Machine-learning estimates, not calculations

Task: estimate the ML-predicted DFT-HSE06 result for a Cuᵢ-Bi_{Si} pair in diamond cubic elemental silicon [Fd3̄m, no. 227] (remark: shallow levels aren't counted).
Answer: (2+/+) CTL above the VBM 0.62 eV

Task: estimate the ML-predicted DFT-HSE06 result for Be on Al's site next to interstitial Ni in rhombohedral LaAlO3 [R-3c].
Answer: pair binding energy (neutral pair from neutral constituents, isolated defects minus complex) 3.66 eV

Task: estimate the surrogate DFT-HSE06 result for a V_{O}-Ag_{Hf} pair in hafnium zirconate [Pc, no. 7] (ordered mixed crystal) (remark: shallow levels aren't counted).
Answer: (2+/+) CTL above the VBM 0.48 eV

Task: estimate the ML-estimated DFT-HSE06 result for interstitial K next to interstitial O in alpha-quartz SiO2 [P3221] (remark: shallow levels aren't counted).
Answer: (2+/+) CTL above the VBM 0 eV

Task: estimate the ML-predicted DFT-HSE06 result for a Sc_{Hf}-Na_{Hf} pair in ferroelectric orthorhombic hafnium(IV) oxide.
Answer: pair binding energy (EF = Ev + Eg/2, isolated defects minus complex) -0.43 eV

Q: What does ML-estimated DFT-HSE06 give for Cd on Zr's site next to Nb on Zr's site in monoclinic ZrO2 [P21/c]?
A: The pair binding energy (n-type limit, EF = Ec, isolated defects minus complex) is -0.25 eV.

Q: What does ML-predicted DFT-HSE06 give for a Br_{O}-Ag_{Ge} pair in α-quartz germanium(IV) oxide [P3₁21, no. 152] (remark: shallow levels aren't counted)?
A: The (0/-) CTL below the CBM is 2.84 eV.

Q: What does surrogate DFT-HSE06 give for a S_{C}-Ni_{C} pair in carbon [Fd3̄m, no. 227]?
A: The pair binding energy (Ni_{C}[0] + S_{C}[2+] -> (Ni_{C}–S_{C})[2+], isolated defects minus complex) is 1.08 eV.

Q: What does ML-predicted DFT-HSE06 give for As on C's site next to interstitial Cu in 4H-SiC [P63mc]?
A: The pair binding energy (As_{C}[+] + Cuᵢ[+] -> (As_{C}–Cuᵢ)[2+], isolated defects minus complex) is -0.32 eV.

Q: What does ML-estimated DFT-HSE06 give for an Oᵢ-C_{La} pair in hexagonal lanthanum sesquioxide [P3̄m1, no. 164]?
A: The pair binding energy (C_{La}[5-] + Oᵢ[2-] -> (C_{La}–Oᵢ)[7-], isolated defects minus complex) is -0.59 eV.

Task: estimate the ML-DFT-HSE06 result for a Crᵢ-W_{Al} pair in B3 aluminium arsenide (remark: shallow levels aren't counted).
Answer: acceptor ionization energy (0/-) 1.87 eV

Task: estimate the ML-DFT-HSE06 result for Ru migration by the interstitial mechanism in TiO2 [P42/mnm] (rutile, charge +3).
Answer: migration barrier 2.16 eV